Formula  Space group  Case  Theory  Remark  Result
Li2LaNpO2Se2  P4mm  Li vacancy  ML-HSE  further charges may be stable  (0/+1) donor level above the valence band 0.1 eV
RbSr2AsI2  P-3m1, no. 164  -  ML-HSE  -  estimated band gap 2.2 eV
Sr3In4Ga2  C2/m  -  ML-r²SCAN  -  modulus of rigidity 28 GPa
YAu  Cmcm, no. 63  (111)-oriented surface  ML-r²SCAN  -  electron work function 3.4 eV
a-Al0.87Ta0.13O1.63  -  -  ML-r2SCAN+rVV10  a learned potential made the glass  Young's modulus E 154 GPa
Be5FeTe6  P4_2/mmc, no. 131  temperature: 300  ML-r²SCAN  -  isotope-pure κ_ph at T = 300 K, averaged over directions (BTE, r2SCAN) 25 W m⁻¹ K⁻¹
Sc2CS  P6_3/mmc, no. 194  -  ML-r²SCAN  -  r2SCAN plasma frequency 1.0 eV
Tm4Zr3O12  P-1, no. 2  -  ML-r2SCAN+rVV10  -  hole mass 6 m0
ordered TiSb0.5P0.5  R3m, no. 160  -  ML-r²SCAN  -  estimated band gap 0.0 eV
AgCaVO4  P2_1, no. 4  (101)-oriented surface  ML-r2SCAN+U  -  VBM depth below vacuum 6.0 eV
Cs3Al2As3  P21/m  Si on As's site  ML-HSE  further charges may be stable  (0/+1) donor level above the valence band 0.2 eV
NiReO4F  C2/m, no. 12  -  ML-HSE  -  estimated band gap 4.5 eV
CaZnAsH  R-3m, no. 166  -  ML-r²SCAN  -  ΔE_f -0.8 eV atom⁻¹
Fe4Mo3W3O24  Pbcn  -  ML-r2SCAN+U  without LO-TO splitting  highest Γ-point phonon frequency 1061 cm⁻¹
LaRhC2  Amm2, no. 38  -  ML-r²SCAN  -  electrical resistivity at 300 K 66 μΩ·cm
Cu(111) on MgF2(110) (rutile structure)  -  -  ML-r2SCAN+rVV10 with HSE06 band edges  -  Schottky barrier Φ_n 3.0 eV
LaYHgSe4  Imma, no. 74  neutral Se-site vacancy, selenium-rich environment  ML-r2SCAN+rVV10  -  formation energy E_f 1.8 eV
Mo  -  silver dissolved at low concentration  ML-r²SCAN  -  heat of solution with respect to the pure elemental solute 2.0 eV
P4/mmm PdHg(101)/P6_3mc GaN(0001)A interface  -  -  ML-r2SCAN+rVV10 with HSE06 band edges  this method failed a lab check  Schottky barrier Φ_n 1.2 eV
NbN on SiGe(001)  -  -  ML-r²SCAN  -  interface energy E_int 0.6 J m-2
Ca5Sc4  I4/mmm  -  ML-r²SCAN  -  modulus of rigidity 15 GPa
Cs2TlCa2F7  I4/mmm, no. 139  -  ML-r²SCAN  -  hole mass 4 m0
CuNd4N6  Cmcm  neutral N vacancy, N-rich  ML-r2SCAN+rVV10  -  formation energy E_f -0.1 eV
GdAsO4  Pbam  -  ML-r²SCAN  -  hole mass 4 m0